Predictions of a model fitted to DFT for known or invented materials (not simulated directly):

compound	space group	case	functional	remark	result
MnZr2LiNaSe6	Ima2, orthorhombic	T/K = 300	ML-r2SCAN	-	isotopically pure lattice thermal conductivity 1.12 W/(m K)
Ga2Ge2O7	C2/m	O vacancy	an ML model of the study of a defect (r2SCAN, against HSE06's band edges)	further charges may be stable	defect formation energy E_f (EF at midgap, most favorable chemical potentials) -0.24 eV